Surrogate-model predictions

* zinc-blende Si$_{0.5}$Ge$_{0.5}$, complex formed by Co at an interstitial site and Sb on the Si site, an ordered alloy: ML-HSE06 hybrid DFT association energy for Sb$_{\mathrm{Si}}$ (q = +1) + Co$_{\mathrm{i}}$ (q = 0) -> (Sb$_{\mathrm{Si}}$–Co$_{\mathrm{i}}$) (q = +1) (energy released on pairing) 0 eV
* θ-Al$_2$O$_3$ in C2/m, O-vacancy-assisted migration of O-site Te, +2 charge state: estimated r2SCAN meta-GGA migration barrier 2.92 eV
* monoclinic ZrO$_2$, complex formed by N at an interstitial site and Te on the O site: ML-predicted HSE06 hybrid DFT association energy for Te$_{\mathrm{O}}$ (q = +6) + N$_{\mathrm{i}}$ (q = +2) -> (Te$_{\mathrm{O}}$–N$_{\mathrm{i}}$) (q = +8) (energy released on pairing) -1.21 eV
* HfO2 in Pca21, W on Hf's site next to interstitial Mn: ML-HSE06 hybrid DFT (remark: shallow levels aren't counted) (2+/1+) level relative to the valence band maximum 3.19 eV
* beta-Si$_3$N$_4$, complex formed by Li on the Si site and Li on the Si site: surrogate HSE06 hybrid DFT association energy for Li$_{\mathrm{Si}}$ (q = -3) + Li$_{\mathrm{Si}}$ (q = -2) -> (Li$_{\mathrm{Si}}$–Li$_{\mathrm{Si}}$) (q = -5) (energy released on pairing) -1.87 eV
* zinc-blende InP in F-43m, Fe on In's site next to interstitial Cu: ML-estimated HSE06 hybrid DFT association energy for Fe$_{\mathrm{In}}$ (q = 0) + Cu$_{\mathrm{i}}$ (q = +1) -> (Fe$_{\mathrm{In}}$–Cu$_{\mathrm{i}}$) (q = +1) (energy released on pairing) 0.19 eV
* zinc-blende GaAs in F-43m, Ga on As's site next to P on Ga's site: ML-HSE06 hybrid DFT (remark: shallow levels aren't counted) (0/2−) level relative to the valence band maximum 1.32 eV
* cubic Sc$_2$O$_3$ in Ia-3, complex formed by P on the Sc site and an O-on-Sc antisite defect: ML-estimated HSE06 hybrid DFT association energy for O$_{\mathrm{Sc}}$ (q = -1) + P$_{\mathrm{Sc}}$ (q = 0) -> (O$_{\mathrm{Sc}}$–P$_{\mathrm{Sc}}$) (q = -1) (energy released on pairing) 2.29 eV
* α-quartz GeO$_2$, complex formed by Be at an interstitial site and Ti on the Ge site: estimated HSE06 hybrid DFT association energy for Fermi level at the host's own trapped hole's level (energy released on pairing) 0.01 eV
* 2H-MoS2 in P63/mmc, La on Mo's site next to Re on Mo's site: surrogate HSE06 hybrid DFT association energy for La$_{\mathrm{Mo}}$ (q = -1) + Re$_{\mathrm{Mo}}$ (q = +1) -> (La$_{\mathrm{Mo}}$–Re$_{\mathrm{Mo}}$) (q = 0) (energy released on pairing) 0.53 eV
* quartz (SiO$_2$) in P3$_2$21, complex formed by Y on the Si site and N on the O site: surrogate HSE06 hybrid DFT association energy for N$_{\mathrm{O}}$ (q = -1) + Y$_{\mathrm{Si}}$ (q = -1) -> (N$_{\mathrm{O}}$–Y$_{\mathrm{Si}}$) (q = -2) (energy released on pairing) -1.51 eV
* 2H-WSe2 in P63/mmc, P on Se's site next to Si on W's site: estimated HSE06 hybrid DFT association energy for P$_{\mathrm{Se}}$ (q = -1) + Si$_{\mathrm{W}}$ (q = -2) -> (P$_{\mathrm{Se}}$–Si$_{\mathrm{W}}$) (q = -3) (energy released on pairing) -1.02 eV
* 4H-SiC in P6$_3$mc, complex formed by Pd on the Si site and a C-on-Si antisite defect: ML-HSE06 hybrid DFT (remark: shallow levels aren't counted) (1−/2−) level relative to the valence band maximum 2.52 eV
* GaN, complex formed by Cl at an interstitial site and Ge on the Ga site: estimated HSE06 hybrid DFT association energy for Ge$_{\mathrm{Ga}}$ (q = +1) + Cl$_{\mathrm{i}}$ (q = 0) -> (Ge$_{\mathrm{Ga}}$–Cl$_{\mathrm{i}}$) (q = +1) (energy released on pairing) 0.07 eV
* rock-salt ZrN in Fm-3m, Zr-vacancy-assisted migration of Zr-site Pt: surrogate r2SCAN meta-GGA migration barrier 3.69 eV
* ZnSe, complex formed by Ti on the Zn site and Re on the Zn site: ML-estimated HSE06 hybrid DFT (remark: shallow levels aren't counted) (3+/2+) level relative to the valence band maximum 0.57 eV
* ZnO in P63mc, La migration by the vacancy mechanism, wurtzite, on Zn's site, paired with a vacancy of Zn, charge -1: estimated HSE06 hybrid DFT migration barrier 1.64 eV
* HfSiO$_4$ in I4$_1$/amd, complex formed by Sc on the Hf site and Al on the Si site: surrogate HSE06 hybrid DFT (remark: shallow levels aren't counted) (1+/0) level relative to the valence band maximum 0.26 eV
* zircon-type ZrSiO$_4$ in I4$_1$/amd, interstitial Sb diffusion, +3 charge state: surrogate r2SCAN meta-GGA migration barrier 1.53 eV
* TiN, Ti-vacancy-assisted migration of Ti-site As: ML-predicted r2SCAN meta-GGA migration barrier 3.44 eV
* ordered Hf$_{0.5}$Zr$_{0.5}$O$_2$ in Pc, complex formed by P on the O site and Al on the Zr site, an ordered alloy: ML-predicted HSE06 hybrid DFT association energy for E$_F$ = E$_v$ + E$_g$/2 (energy released on pairing) 1.28 eV
* ZnTe in F-43m, Cl on Te's site next to Se on Te's site: estimated HSE06 hybrid DFT association energy for neutral pair from neutral constituents (energy released on pairing) 0.14 eV
* fluorite CaF$_2$, complex formed by Ta on the Ca site and Cu on the Ca site: ML-predicted HSE06 hybrid DFT (remark: shallow levels aren't counted) (2−/3−) level relative to the valence band maximum 9.24 eV
* Si, complex formed by a Si self-interstitial and substitutional P: surrogate HSE06 hybrid DFT association energy for neutral pair from neutral constituents (energy released on pairing) 1.24 eV